Learned estimates of DFT results

Calculations on I4/m Zr5Te4(110) on P42/mnm GeO2(100) with ML-r²SCAN+rVV10 with HSE06 band edges (remark: this method failed a lab check) yield an n-type barrier height of -0.09 eV.
Calculations on Im-3m V(110) on Pnma Sn2S3(001) with ML-r²SCAN+rVV10 with HSE06 band edges (remark: this method failed a lab check) yield an n-type barrier height of 0.56 eV.
Calculations on the CrSi2-type NbGe2(10-10)/trigonal AlPO4(0001) interface, coincidence cell 3 with ML-r²SCAN+rVV10 with HSE06 band edges (remark: this method failed a lab check) yield an n-type barrier height of 3.23 eV.
Calculations on the CsCl-type HoRh(100)/hexagonal GaN(11-20) interface with ML-r²SCAN+rVV10 with HSE06 band edges (remark: this method failed a lab check; 4f levels left out) yield an n-type barrier height of 1.14 eV.
With ML-r²SCAN+rVV10 with HSE06 band edges, we obtain for Fm-3m Ag(110) on Ia-3 Y2O3(110) (remark: this method failed a lab check) an n-type barrier height of 2.31 eV.
Calculations on the hexagonal NiSb(0001)/rhombohedral MnTiO3(0001) interface with ML-r²SCAN+rVV10 with HSE06 band edges (remark: this method failed a lab check) yield an n-type barrier height of 0.99 eV.
Calculations on the tetragonal MoSi2(101)/tetragonal Rb2CaH4(001) interface with ML-r²SCAN+rVV10 with HSE06 band edges (remark: this method failed a lab check) yield an n-type barrier height of 2.18 eV.
Calculations on Pm-3m MgAu(100) on P63/mmc WS2(0001) with ML-r²SCAN+rVV10 with HSE06 band edges (remark: this method failed a lab check) yield an n-type barrier height of 0.49 eV.
With ML-r²SCAN+rVV10 with HSE06 band edges, we obtain for the hexagonal Pr(0001)/cubic LiBr(100) interface (remark: this method failed a lab check; 4f levels left out) an n-type barrier height of 1.67 eV.
With ML-r²SCAN+rVV10 with HSE06 band edges, we obtain for the CaF2-type NiSi2(111)/hexagonal MgS(0001)A interface (remark: this method failed a lab check) an n-type barrier height of 1.97 eV.
With ML-r²SCAN+rVV10 with HSE06 band edges, we obtain for the hexagonal LaCu2(0001)/cubic RbI(100) interface, coincidence cell 3 (remark: this method failed a lab check) an n-type barrier height of 1.29 eV.
With ML-r²SCAN+rVV10 with HSE06 band edges, we obtain for the tetragonal CrO2(100)/tetragonal Na2HgO2(001) interface (remark: this method failed a lab check) an n-type barrier height of 2.30 eV.
With ML-r²SCAN+rVV10 with HSE06 band edges, we obtain for the cubic Ca(110)/cubic CaSe(100) interface (remark: this method failed a lab check) an n-type barrier height of 0.17 eV.
With ML-r²SCAN+rVV10 with HSE06 band edges, we obtain for R-3c Ni3C(10-14) on F-43m BeTe(110) (remark: this method failed a lab check) an n-type barrier height of 1.45 eV.
With ML-r²SCAN+rVV10 with HSE06 band edges, we obtain for the fcc Cu(100)/tetragonal Ba2ZrO4(001) interface (remark: this method failed a lab check) an n-type barrier height of 1.43 eV.
Calculations on the tetragonal Hf3Ge2(110)/rhombohedral AgScO2(01-12) interface with ML-r²SCAN+rVV10 with HSE06 band edges (remark: this method failed a lab check) yield an n-type barrier height of 0.87 eV.
Calculations on Fm-3m InTe(100) on P-4m2 InGaP2(112) [zincblende (110)] with ML-r²SCAN+rVV10 with HSE06 band edges (remark: this method failed a lab check) yield an n-type barrier height of 1.03 eV.
Calculations on Pm-3m LaPb3(110) on F-43m AlSb(100) with ML-r²SCAN+rVV10 with HSE06 band edges (remark: this method failed a lab check) yield an n-type barrier height of 0.92 eV.
Calculations on the orthorhombic Ag3Sn(100)/trigonal Te(10-10) interface, coincidence cell 2 with ML-r²SCAN+rVV10 with HSE06 band edges (remark: this method failed a lab check) yield an n-type barrier height of 0.22 eV.
Calculations on the cubic TiN(100)/tetragonal MgSiAs2(101) interface with ML-r²SCAN+rVV10 with HSE06 band edges (remark: this method failed a lab check) yield an n-type barrier height of 0.85 eV.
With ML-r²SCAN+rVV10 with HSE06 band edges, we obtain for the tetragonal Zr2Si(101)/orthorhombic Bi2S3(100) interface (remark: this method failed a lab check) an n-type barrier height of 0.06 eV.
Calculations on the α-Al(111)/tetragonal La2Pd2O5(110) interface with ML-r²SCAN+rVV10 with HSE06 band edges (remark: this method failed a lab check) yield an n-type barrier height of 0.76 eV.
Calculations on I4/mmm VNi3(001) on R-3c LaAlO3(11-20) with ML-r²SCAN+rVV10 with HSE06 band edges (remark: this method failed a lab check) yield an n-type barrier height of 1.23 eV.
With ML-r²SCAN+rVV10 with HSE06 band edges, we obtain for the orthorhombic CaAg(001)/B3 BeTe(110) interface (remark: this method failed a lab check) an n-type barrier height of 1.13 eV.
With ML-r²SCAN+rVV10 with HSE06 band edges, we obtain for the face-centered cubic Au(111)/cubic RbF(100) interface (remark: this method failed a lab check) an n-type barrier height of 4.54 eV.
Calculations on the cubic TiRu(110)/orthorhombic Cs2Se3(010) interface with ML-r²SCAN+rVV10 with HSE06 band edges (remark: this method failed a lab check) yield an n-type barrier height of 0.34 eV.
With ML-r²SCAN+rVV10 with HSE06 band edges, we obtain for Fm-3m Al(111) on Pnma YCuS2(100) (remark: this method failed a lab check) an n-type barrier height of 0.76 eV.
Calculations on the marcasite-type NiSb2(110)/hexagonal AlN(10-10) interface with ML-r²SCAN+rVV10 with HSE06 band edges (remark: this method failed a lab check) yield an n-type barrier height of 2.89 eV.
Calculations on the face-centered cubic Au(100)/cubic Cs2PbCl6(111) interface with ML-r²SCAN+rVV10 with HSE06 band edges (remark: this method failed a lab check) yield an n-type barrier height of 0.10 eV.
Calculations on the orthorhombic HfSi(001)/β-Li3Sb(100) interface with ML-r²SCAN+rVV10 with HSE06 band edges (remark: this method failed a lab check) yield an n-type barrier height of 0.76 eV.
With ML-r²SCAN+rVV10 with HSE06 band edges, we obtain for Fm-3m LaTe(100) on Fd-3m ZnGa2O4(100), fit 2 (remark: this method failed a lab check) an n-type barrier height of 0.27 eV.
Calculations on C2/c Cu6Sn5(100) on Fm-3m TmN(100) with ML-r²SCAN+rVV10 with HSE06 band edges (remark: this method failed a lab check; 4f levels left out) yield an n-type barrier height of -0.07 eV.